Machine-learning estimates for known or invented materials (not simulated directly)

| crystal | space group | method | result |
|---|---|---|---|
| C<sub>5</sub>H<sub>6</sub>N<sub>4</sub>O<sub>3</sub> | P2<sub>1</sub>/c, monoclinic | ML-r2SCAN | r2SCAN-calculated ε<sub>inf</sub> 2.9 |
| O12 P4 W1 | C2/m, monoclinic | ML-r²SCAN+U and HSE06 | high-frequency dielectric constant ε<sub>∞</sub> 2.7 |
| CaY2Si2S8 | Cc | ML-HSE06 | high-frequency dielectric constant ε<sub>∞</sub> 5.0 |
| Na3MgFe2(PO4)3 | Cmcm | ML-HSE06, on the structure from r²SCAN+U | high-frequency dielectric constant ε<sub>∞</sub> 2.7 |
| Ag1 Ca1 F6 Gd1 | Pm-3m, cubic | ML-r2SCAN | r2SCAN-calculated ε<sub>inf</sub> 2.3 |
| Br6 Nb2 O5 W1 | C2, monoclinic | ML-r2SCAN | r2SCAN-calculated ε<sub>inf</sub> 4.8 |
| Cl3 Na2 O4 S1 V1 | P-1, triclinic | ML-r²SCAN+U and HSE06 | high-frequency dielectric constant ε<sub>∞</sub> 2.6 |
| Cd1 Ga2 H8 | P4<sub>2</sub>nm, tetragonal | ML-HSE06 | high-frequency dielectric constant ε<sub>∞</sub> 3.4 |
| In2 O5 Zn2 | Pna2<sub>1</sub>, orthorhombic | ML-r²SCAN and HSE06 | high-frequency dielectric constant ε<sub>∞</sub> 4.0 |
| Ba5 Mg1 Te6 | C2/m, monoclinic | ML-r²SCAN and r²SCAN+rVV10 | high-frequency dielectric constant ε<sub>∞</sub> 5.9 |
| H5 O6 Rb2 Sb1 | P-1, triclinic | ML-r2SCAN | high-frequency dielectric constant ε<sub>∞</sub> 2.5 |
| Mn6V6Fe4Co9O40 | P21 | ML-HSE06 | high-frequency dielectric constant ε<sub>∞</sub> 5.3 |
| Hg1 S4 Tm2 | Pnma, orthorhombic | ML-r2SCAN | high-frequency dielectric constant ε<sub>∞</sub> 6.1 |
| CHN<sub>5</sub>O<sub>3</sub> | Cc, monoclinic | ML-r2SCAN | high-frequency dielectric constant ε<sub>∞</sub> 2.7 |
| O10 Pd1 Ru1 Si3 | Pna2<sub>1</sub>, orthorhombic | ML-r2SCAN | r2SCAN-calculated ε<sub>inf</sub> 5.0 |
| K4Cu2Te2S | C2/c | ML-r²SCAN and r²SCAN+rVV10 | high-frequency dielectric constant ε<sub>∞</sub> 4.1 |
| O11 Sc2 Si4 | P2<sub>1</sub>/c, monoclinic | ML-HSE06 | high-frequency dielectric constant ε<sub>∞</sub> 2.9 |
| ZnSb2O6 | P42/mnm | ML-r2SCAN | r2SCAN-calculated ε<sub>inf</sub> 4.2 |
| B2 Mg1 O4 | Fd-3m, cubic | ML-HSE06 | high-frequency dielectric constant ε<sub>∞</sub> 2.8 |
| CrTa2O5N | Pmn21 | ML-HSE06 | high-frequency dielectric constant ε<sub>∞</sub> 5.7 |
| Cd2 Cr1 F8 Li1 | Cmmm, orthorhombic | ML-HSE06 | high-frequency dielectric constant ε<sub>∞</sub> 2.3 |
| Be2 Cu2 Gd6 O12 Se1 | P6<sub>3</sub>mc, hexagonal | ML-r2SCAN | r2SCAN-calculated ε<sub>inf</sub> 5.0 |
| ordered Ga<sub>0.2</sub>In<sub>0.8</sub>P | Cmc2<sub>1</sub>, orthorhombic | ML-r2SCAN | r2SCAN-calculated ε<sub>inf</sub> 10 |
| Ag3ClOsO3 | R3c | ML-r2SCAN | r2SCAN-calculated ε<sub>inf</sub> 6.6 |
| In2 La1 N9 W3 | P2<sub>1</sub>/m, monoclinic | ML-r2SCAN | high-frequency dielectric constant ε<sub>∞</sub> 6.5 |
| MgCaSe2 | I-42d | ML-r²SCAN and r²SCAN+rVV10 | high-frequency dielectric constant ε<sub>∞</sub> 4.0 |
| Ba1 F7 In1 Ni1 | P2<sub>1</sub>/c, monoclinic | ML-r²SCAN+rVV10 and HSE06 | high-frequency dielectric constant ε<sub>∞</sub> 2.4 |
| P2 Te1 | P2<sub>1</sub>, monoclinic | ML-HSE06 | high-frequency dielectric constant ε<sub>∞</sub> 11 |
| Al1 Ca3 Na3 P4 | P6<sub>3</sub>mc, hexagonal | ML-r2SCAN | high-frequency dielectric constant ε<sub>∞</sub> 6.3 |
| In6 Mg3 S4 Se8 | P2<sub>1</sub>3, cubic | ML-r2SCAN | high-frequency dielectric constant ε<sub>∞</sub> 6.5 |
| Hf2 O6 Ti1 | Cc, monoclinic | ML-HSE06, on the structure from r²SCAN | HSE06 electronic dielectric constant 4.7 |
| ordered Mg<sub>8</sub>Ta<sub>2.5</sub>Nb<sub>2.5</sub>O<sub>16</sub> | P4<sub>2</sub>/mbc, tetragonal | ML-HSE06 | high-frequency dielectric constant ε<sub>∞</sub> 4.7 |